{"formula": "tetragonal AuCaSr2N", "sg": "P4/mmm, no. 123", "case": "(112)-oriented surface", "xc": "ML-r²SCAN", "energy of hydrogen adsorption with the regularized-restored SCAN (r²SCAN) functional [eV]": -0.88}
{"formula": "monoclinic TaCe2S6", "sg": "C2/c, no. 15", "xc": "ML-r²SCAN", "formation energy per atom [eV atom⁻¹]": -1.79}
{"formula": "monoclinic Zn2Hg2Te3S", "sg": "C2, no. 5", "xc": "ML-r2SCAN+rVV10", "κ_L (avg., isotopically pure, 300 K, r2SCAN-BTE) [W/m-K]": 0.78}
{"formula": "Fe34B21Co29Ni16 metallic glass", "xc": "ML-r²SCAN", "remark": "a learned potential made the glass", "density ρ [g cm⁻³]": 7.89}
{"formula": "orthorhombic Rh7Cr4V5Er3", "sg": "Cmmm, no. 65", "xc": "ML-r²SCAN", "plasma energy ħω_p [eV]": 2.31}
{"formula": "monoclinic ZnRh3MgY", "sg": "C2/m, no. 12", "xc": "ML-r²SCAN", "electron-phonon resistivity at 300 K [μΩ cm]": 20.8}
{"formula": "amorphous Al74Sb26 oxynitride with 50% N", "xc": "ML-r2SCAN+rVV10", "remark": "a learned potential made the glass", "elastic modulus [GPa]": 154}
{"formula": "trigonal Fe5Pm2La6C8", "sg": "P3m1, no. 156", "xc": "ML-r²SCAN", "B_0 [GPa]": 81}
{"formula": "hexagonal YNiLa3S7", "sg": "P63, no. 173", "xc": "ML-r²SCAN", "hole effective mass m_h* [m0]": 3.10}
{"formula": "monoclinic Hf2BAsO8", "sg": "C2, no. 5", "xc": "ML-r²SCAN", "ε_inf": 4.25}
{"formula": "rhombohedral MnCu2N2", "sg": "R-3m, no. 166", "case": "(10-110)-oriented surface", "xc": "an ML model of the study of adsorption in HSE06 (starting from r2SCAN's structures)", "HSE06-calculated hydrogen adsorption energy ΔE_H [eV]": -0.81}
{"formula": "tetragonal Ag6Cu2Ge4Se3S9", "sg": "I-42d, no. 122", "xc": "ML-HSE06", "predicted band gap [eV]": 1.42}
{"formula": "rhombohedral AgCu2Mg", "sg": "R-3, no. 148", "case": "Ag vacancy (Vac_{Ag}) diffusion, path: the easiest", "xc": "ML-r2SCAN on a learned potential's paths", "activation barrier for hopping [eV]": 0.61}
{"formula": "TlIn18As5S36", "sg": "Pm", "case": "(20-1) surface", "xc": "ML-r²SCAN", "surface energy per unit area [J m⁻²]": 0.24}
{"formula": "InWO3", "sg": "C2/c", "xc": "ML-r²SCAN", "B_0 [GPa]": 122}
{"formula": "InP0.4375As0.5625–Al0.6875In0.3125As heterointerface, coherently strained to (001)-oriented InP", "xc": "ML-HSE06+SOC", "remark": "this method failed a lab check", "conduction-band offset (second layer minus the first layer) [eV]": 0.76}
{"formula": "trigonal Ta4Si2B6Pd3Pt9", "sg": "P-3m1, no. 164", "xc": "ML-r²SCAN", "predicted band gap [eV]": 0.00}
{"formula": "Pb0.5Sr0.5SnO3–SrZrO3 heterointerface, coherently strained to (001)-oriented BaHf0.75Ti0.25O3", "xc": "an ML model of a dielectric-dependent hybrid+SOC", "remark": "this method failed a lab check", "valence-band offset (first layer minus the second layer) [eV]": 0.86}
{"formula": "monoclinic Zn3(CO3)2(OH)2", "sg": "P21/c, no. 14", "case": "at 300 K", "xc": "ML-r²SCAN", "isotopically pure κ_ph [W/m-K]": 2.02}
{"formula": "corundum-structured Ga2O3(01−12)/Sn(100) interface", "xc": "ML-r2SCAN+rVV10", "remark": "this method failed a lab check", "W_sep [J m⁻²]": 0.87}
{"formula": "VZnPd2F17", "sg": "P-1", "xc": "ML-r2SCAN and r2SCAN+rVV10", "static ε_r": 7.1}
{"formula": "Na2Li2WO5", "sg": "P-4", "xc": "ML-r2SCAN+rVV10", "orientation-averaged linear expansion coefficient α(300 K) [10⁻⁶/K]": 20.5}
{"formula": "Ta-terminated Ta2N(0001)/Hf(0001) interface", "xc": "ML-r2SCAN+rVV10", "remark": "this method failed a lab check", "W_sep [J m⁻²]": 4.86}
{"formula": "CdSe/In0.5625Al0.1875Ga0.25As0.8125Sb0.1875 on In0.625Al0.375As(001)", "xc": "ML-HSE06+SOC", "remark": "this method failed a lab check", "valence-band offset (first layer minus the second layer) [eV]": -0.89}